Estimates, from a fitted model

Columns: ML-estimated average volume per atom [Å^3]; ML-estimated Debye temperature [kelvin]; ML-estimated formation enthalpy [eV/at.]
TlGe$_2$PH$_7$SO$_5$, 13.07 244 -0.9
Tl$_3$Te$_4$, 33.4 108 -0.19
Sc$_3$Si$_2$S$_8$Br, 22.3 310 -1.6
Sc2PCl3 (C2/m), 23.5 305 -2.1
Fe4O7Sr5, 15.35 365 -2.3
Sr$_5$CoPb$_3$, 33.7 169 -0.51
ErK₃Se₃O₁₂, 16.14 276 -1.7
TbBi$_8$O$_{15}$, 15.91 253 -1.5